The point defect Mo_Bi in Bi14Mo5S36 (No. 5) (at the chemical potential limit most favorable to the defect) was studied in ML-r2SCAN with HSE06 band edges (remark: further charges may be stable), where its formation energy with Fermi level in mid gap equals 1.14 eV. the KTaO3–Ca0.5Pb0.5SnO3 heterointerface on Ba0.5Sr0.5Zr0.75Sn0.25O3(001) was studied in an ML model of a dielectric-dependent hybrid + spin-orbit coupling (remark: this method failed a lab check), where its hole barrier from the first layer into the second equals -0.38 eV. NdY3Sc4O12 (No. 6) was studied in ML-r²SCAN, where its mean lattice thermal conductivity with one isotope of each element at 300 K by the Boltzmann equation in r2SCAN equals 3.17 W/(m K). Within ML-r²SCAN, the LaPt2/BAs (110) contact is found to have an interface energy of 0.60 J/m². non-crystalline (Hf0.97Zr0.03)O2 was studied in ML-r2SCAN with HSE06's shift (remark: a learned potential made the glass; this method failed a lab check), where its estimated Tauc gap equals 5.43 eV. Within ML-r2SCAN with HSE06 band edges, Li on Ca's site in K2Ca6Si4O15 (P2/c) (remark: further charges may be stable) is found to have a transition level above valence band (0/-1) of 1.46 eV. Within ML-r²SCAN, the (111) surface of BaZrF6 (Fm-3m) (from the bulk band edges) is found to have an ionization energy of 9.69 eV. Within ML-r2SCAN+D3, amorphous As23Si16Ge16S45 (remark: a learned potential made the glass) is found to have a formation energy of -0.29 eV/atom. Mn3FeGe3 (No. 12) was studied in ML-r²SCAN, where its plasma frequency equals 2.76 eV. non-crystalline LaTeOx (La:Te = 70:30) was studied in ML-r2SCAN+rVV10 (remark: a learned potential made the glass), where its formation energy equals -2.89 eV/atom. Within ML-r²SCAN, Ti3Pd2Si3 (No. 63) is found to have an estimated band gap of 0.00 eV. Within ML-r2SCAN+rVV10, amorphous Zr52Si48 oxynitride with 11% N (remark: a learned potential made the glass) is found to have a Young's modulus of 107 GPa. A (111)-oriented surface of PrGaCo4NiAs2 (No. 7) was studied in ML-r²SCAN, where its work function equals 4.06 eV. Within ML-PBEsol, Y2SiO3 (No. 148) is found to have a phonon-limited resistivity at 300 K of 54 μΩ cm. The point defect Ge_As in CdAs2 (No. 98) was studied in ML-r2SCAN+rVV10 with HSE06 band edges (remark: further charges may be stable), where its transition level above valence band (0/-1) equals 0.12 eV. LaScO3/LaGa0.5Sc0.5O3 on LaAl0.75Y0.25O3(001) was studied in an ML model of a dielectric-dependent hybrid + spin-orbit coupling (remark: this method failed a lab check), where its hole barrier from the first layer into the second equals 0.10 eV.